{"compound": "RbErP2O7", "space_group": "P21/c", "method": "ML-HSE", "remark": "4f levels left out", "estimated electronic band gap [eV]": 7.00}
{"compound": "V13Si2H32C13O6", "space_group": "P1", "method": "ML-r²SCAN", "me* [m_0]": 9.7}
{"compound": "HgCdGeO4", "space_group": "Cmcm", "system": "Al on Ge's site", "method": "ML-HSE", "remark": "further charges may be stable", "(0/+1) charge transition level above the VBM [eV]": 0.30}
{"compound": "NbNi5Ga4", "space_group": "P4/mmm", "method": "ML-r²SCAN", "plasma frequency [eV]": 5.69}
{"compound": "Rh", "system": "Mg in dilute solid solution", "method": "ML-r²SCAN", "heat of solution with respect to the pure elemental solute [eV]": -0.83}
{"compound": "β-Ga₂O₃/β-In₀.₅Al₀.₅GaO₃ heterojunction, coherently strained to (010)-oriented β-Al₀.₅Ga₁.₅O₃", "method": "an ML model of a dielectric-dependent hybrid+SOC", "remark": "this method failed a lab check", "valence band discontinuity ΔEv (positive if higher in β-Ga₂O₃) [eV]": -0.27}
{"compound": "ZnMg2Te3", "space_group": "Cc", "method": "ML-HSE06 with spin-orbit coupling where it matters, over all directions", "me* [m_0]": 0.195}
{"compound": "monoclinic Lu₂Ni₂Te₃W₅", "space_group": "C2", "method": "ML-revTPSS", "estimated electronic band gap [eV]": 0.00}
{"compound": "LaTiClF6", "space_group": "P63/mmc", "method": "ML-r²SCAN", "formation energy from the elements [eV per atom]": -3.74}
{"compound": "NdCo3Ni4Ge4", "space_group": "Pm", "method": "ML-r²SCAN", "remark": "4f levels left out", "estimated electronic band gap [eV]": 0.00}
{"compound": "a-Ge₂Sb₅₅Te₄₃ (at.%)", "method": "ML-r²SCAN+rVV10", "remark": "a learned potential made the glass", "modulus of elasticity in tension [GPa]": 24.0}
{"compound": "a-As₁₅Se₆₈S₁₇ (at.%)", "method": "ML-r²SCAN+D3", "remark": "a learned potential made the glass", "estimated electronic gap not counting tail states [eV]": 1.71}
{"compound": "amorphous Sn53Sb18Al16W13 oxide", "method": "ML-r²SCAN+rVV10", "remark": "a learned potential made the glass", "ΔE_form [eV per atom]": -1.95}
{"compound": "(101̄4)-oriented rhombohedral RbErTe₂ surface", "space_group": "R3̄m", "system": "from the bulk band edges", "method": "ML-r²SCAN+rVV10", "remark": "4f levels left out", "IP [eV]": 4.52}
{"compound": "Ag with Sb in solid solution (750 K)", "method": "ML-r²SCAN", "GB segregation free energy [eV]": -0.15}
{"compound": "a-(ZnO)₀.₅₈(GeO₂)₀.₂₇(SnO₂)₀.₁₅", "method": "ML-r²SCAN", "remark": "a learned potential made the glass", "dielectric constant κ (static)": 12.1}